At the ML-DFT-r2SCAN level, Mg2CrCdS2O2 (space group P21/c) shows a frequency of the most intense IR-active phonon of 425 cm-1.
According to ML-DFT-r2SCAN, RaGaTaO5 (space group C2/c) has a frequency of the most intense IR-active phonon of 411 cm-1.
According to ML-DFT-r2SCAN, NaY6Ga3Sb4Pd6 (space group I-42d) has a frequency of the most intense IR-active phonon of 172 cm-1.
According to ML-DFT-r2SCAN, NaCl-type TmN has a frequency of the most intense IR-active phonon of 187 cm-1.
At the ML-DFT-r2SCAN level, Ba10SrCaO12 (space group Cmce) shows a frequency of the most intense IR-active phonon of 117 cm-1.
At the ML-r²SCAN+rVV10 and r²SCAN level, Be5Te3Se2 (space group I-4m2) shows a frequency of the most intense IR-active phonon of 464 cm-1.
At the ML-DFT-r2SCAN level, Ag2MgScF7 (space group Imm2) shows a frequency of the most intense IR-active phonon of 468 cm-1.
According to ML-r²SCAN+rVV10 and r²SCAN, Zn2Si2Sn3Ge2O14 (space group P21) has a frequency of the most intense IR-active phonon of 859 cm-1.
At the ML-DFT-r2SCAN level, C12H23NO4 (space group Cc) shows a frequency of the most intense IR-active phonon of 1997 cm-1.
According to ML-r²SCAN and HSE06, Sr2Y3ZrMnS12 (space group P21) has a frequency of the most intense IR-active phonon of 220 cm-1.
At the ML-r²SCAN and HSE06 level, MgHfS2 (space group P63/mmc) shows a frequency of the most intense IR-active phonon of 253 cm-1.
At the ML-r²SCAN+U and HSE06 level, La5Ti4O15 (space group P21/c) shows a frequency of the most intense IR-active phonon of 226 cm-1.
At the ML-DFT-r2SCAN level, Ge(SeO3)2 (space group P21/c) shows a frequency of the most intense IR-active phonon of 656 cm-1.
At the ML-DFT-r2SCAN level, La3AuO6 (space group P-1) shows a frequency of the most intense IR-active phonon of 331 cm-1.
At the ML-r²SCAN+U and HSE06 level, Er2Co(SO4)2(TeO3)2 (space group P21) shows a frequency of the most intense IR-active phonon of 1088 cm-1.
According to ML-DFT-r2SCAN, KSb(AsO4)2 (space group R-3) has a frequency of the most intense IR-active phonon of 822 cm-1.